# Properties predicted by machine learning for real and hypothetical materials (not first-principles results)

compound	space group	case	theory	remark	ionization energy [eV]
HoAgSe2	I41md	(100) surface	ML-r2SCAN	4f levels left out	5.10
tetragonal ThSnTe$_4$ (102)	I$\bar{4}$2d, No. 122	-	ML-r2SCAN	-	5.17
triclinic Re$_{26}$H$_{26}$O$_2$N$_{10}$P$_{14}$ (1$\bar{2}$4)	P$\bar{1}$, No. 2	-	ML-r2SCAN+rVV10	-	4.77
rhombohedral SrCuO$_2$ (10$\bar{1}$4)	R$\bar{3}$m, No. 166	-	ML-r2SCAN	-	3.82
monoclinic Cu$_3$Zn$_2$NbO$_6$ (010)	C2/m, No. 12	-	ML-r2SCAN	-	4.77
rhombohedral Ag$_3$SbSe$_3$ (11$\bar{2}$0)	R3c, No. 161	-	ML-r2SCAN	-	5.19
LiGd4AuO8	Cmmm	(201) surface	ML-r2SCAN	-	5.59
trigonal LiCuAl$_2$O$_4$ (11$\bar{2}$0)	P$\bar{3}$m1, No. 164	-	ML-r2SCAN	-	4.42
monoclinic PbSn$_3$Se$_4$ (11$\bar{2}$)	P2$_1$/m, No. 11	-	ML-r2SCAN	-	4.80
monoclinic ZnGaSiN$_3$ (010)	Cc, No. 9	-	ML-r2SCAN	-	5.82
CaMnO(SeO3)	C2	(210) surface	ML-r2SCAN+U	-	5.37
tetragonal La$_2$Ho$_4$S$_3$O$_6$ (103)	I4/mmm, No. 139	-	ML-r2SCAN	4f levels left out	4.47